Surrogate-model predictions

Crystal	Symmetry	System	Functional	Remark	Result
A-type La2O3	-	Si on La's site next to Si on O's site	ML-HSE06	-	complex binding energy, Si_La(+1) + Si_O(-1) → Si_La–Si_O(0) 1.85 eV
elemental silicon	-	native Si interstitial next to a vanadium interstitial defect	ML-predicted HSE06	-	complex binding energy for neutral defects (> 0 is attractive) 2.46 eV
quartz-type GeO2	-	interstitial Cr atom immediately neighbouring Zn at a site normally held by Ge	ML-predicted HSE06	shallow levels aren't counted	(+2/+1) level measured from the valence band maximum 0.5 eV
AlN	P63mc	substitutional Mn on the Al sublattice diffusing with a Al vacancy carrying total charge -4, wurtzite	estimated r2SCAN	-	migration energy 2.29 eV